Estimates, from a fitted model

Columns: ML-estimated band gap [eV]; ML-estimated Debye temperature Θ_D [K]; ML-estimated Young's modulus E [GPa]; ML-estimated static dielectric constant; ML-estimated formation enthalpy [eV/atom]
MoTeS4 = 1.36 206 36.1 15.7 -0.37
Ga3Na3Cs4Ge7Te22 = 1.07 135 21.1 10.8 -0.51
C10H8Cl1.8F0.2Fe = 2.71 273 16.1 3.89 -0.06
Bi2Ce8S15 [I4_1cd, #110] = 1.50 267 81 25.1 -2.0
Sn3NiRb2Te8 [P2_12_12_1, #19] = 0.52 132 22.6 14.7 -0.47
Cd2Cs3Br7 [I4/mmm, #139] = 3.87 135 21.1 8.4 -1.6
PtSnS4 = 1.41 251 74 14.7 -0.46
Cd0.77Ca0.23O = 2.69 381 141 15.8 -1.8
Zn2VSbO6 = 2.86 378 101 11.6 -1.9
NaSrB5O9 = 4.88 458 67 6.5 -2.8
WMo2CaO9 [P2_1, #4] = 2.06 342 81 13.3 -2.3
CsPSe3 = 2.13 121 14.2 8.0 -0.71
ZnO0.3Se0.7 = 2.29 295 85 9.8 -1.1
MnSbSe3 = 0.93 182 41.6 31.4 -0.48
P2S3 = 3.11 226 27.0 7.4 -0.25
SnLaRbS4 = 2.81 193 33.0 11.3 -1.5